A fitted model's guesses (not first-principles results)

With ML-HSE06 with spin–orbit coupling, we obtain for Ga<sub>0.875</sub>Al<sub>0.125</sub>Sb/In<sub>0.4375</sub>Al<sub>0.3125</sub>Ga<sub>0.25</sub>As (substrate: InP(001)) (remark: this method failed a lab check) a VBM of the first layer relative to the second layer of 0.97 eV.